Estimated by a model fitted to DFT

| Crystal | Space group | System | Method | Result |
|---|---|---|---|---|
| alpha-SnO | P4/nmm, tetragonal | complex of sodium on the tin site and arsenic on the oxygen site (NaSn–AsO) | surrogate hybrid DFT (HSE06) | binding energy for (As_O–Na_Sn)× from As_O′ + Na_Sn′ + 2 h⁺ (isolated defects minus complex) 0.64 eV |
| sinoite (Si₂N₂O) | - | complex of fluorine on the oxygen site and chlorine on the nitrogen site (FO–ClN) | surrogate hybrid DFT (HSE06) | binding energy for (Cl_N–F_O)′ from Cl_N× + F_O′ (isolated defects minus complex) 0.81 eV |
| InP | - | complex of zinc on the indium site and silver on the indium site (ZnIn–AgIn) | estimated hybrid DFT (HSE06) | binding energy for (Ag_In–Zn_In)′′′ from Ag_In′′ + Zn_In′ (isolated defects minus complex) -0.57 eV |
| beta-Si₃N₄ | - | complex of an iron interstitial defect and hafnium on the silicon site (Feᵢ–Hf_Si) | ML-estimated hybrid DFT (HSE06) | binding energy for Fermi level at the conduction band minimum (isolated defects minus complex) 0.24 eV |
| argutite (GeO₂) | - | complex of a sodium interstitial defect and arsenic on the germanium site (Naᵢ–As_Ge) | surrogate hybrid DFT (HSE06) | binding energy for Fermi level at the conduction band minimum (isolated defects minus complex) 0.8 eV |
| MgO | - | complex of sodium on the magnesium site and beryllium on the magnesium site (NaMg–BeMg) | ML-predicted hybrid DFT (HSE06) | binding energy for Fermi level in the middle of the gap (isolated defects minus complex) 0.28 eV |
| Ge | - | complex of a substitutional vanadium impurity and a substitutional nitrogen impurity | estimated hybrid DFT (HSE06) | binding energy for (N_Ge–vanadium_Ge)′ from N_Ge× + vanadium_Ge′ (isolated defects minus complex) 1.22 eV |
| corundum (Al₂O₃) | - | complex of sulfur on the oxygen site and molybdenum on the aluminum site (SO–MoAl) | ML-estimated hybrid DFT (HSE06) | binding energy for (Mo_Al–S_O)′′′ from Mo_Al′′ + S_O× + e⁻ (isolated defects minus complex) 1 eV |
| 4H-SiC | - | complex of a hydrogen interstitial defect and platinum on the silicon site (Hᵢ–Pt_Si) | ML-predicted hybrid DFT (HSE06) | binding energy for Fermi level in the middle of the gap (isolated defects minus complex) 1.78 eV |
| m-HfO₂ | - | complex of a missing hafnium atom and yttrium on the hafnium site (VHf–YHf) | estimated hybrid DFT (HSE06) | binding energy for neutral defects (isolated defects minus complex) 0.96 eV |
| cubic Sc₂O₃ | - | complex of hafnium on the scandium site and fluorine on the oxygen site (HfSc–FO) | ML-hybrid DFT (HSE06) | binding energy for (F_O–Hf_Sc)′ from F_O× + Hf_Sc′ (isolated defects minus complex) 0.44 eV |
| GaN | - | complex of a nitrogen interstitial and cadmium on the gallium site (Nᵢ–Cd_Ga) | ML-predicted hybrid DFT (HSE06) | binding energy for Fermi level in the middle of the gap (isolated defects minus complex) 0.84 eV |
| anatase (TiO₂) | - | complex of a chromium interstitial defect and calcium on the titanium site (Crᵢ–Ca_Ti) | ML-hybrid DFT (HSE06) | binding energy for neutral defects (isolated defects minus complex) 4.54 eV |
| diamond cubic Si | Fd-3m | Ag on Si's site next to interstitial vanadium (V, which isn't a vacancy) | ML-predicted hybrid DFT (HSE06) | binding energy for Fermi level at the conduction band minimum (isolated defects minus complex) 1.89 eV |
| cubic In₂O₃ | - | complex of a hydrogen interstitial defect and silicon on the oxygen site (Hᵢ–Si_O) | estimated hybrid DFT (HSE06) | binding energy for (Si_O–Hᵢ)••••••• from Si_O•••••• + Hᵢ• (isolated defects minus complex) -1.51 eV |
| 2H-MoS2 | P63/mmc | B on Mo's site next to P on S's site | ML-estimated hybrid DFT (HSE06) | binding energy for neutral defects (isolated defects minus complex) 1.21 eV |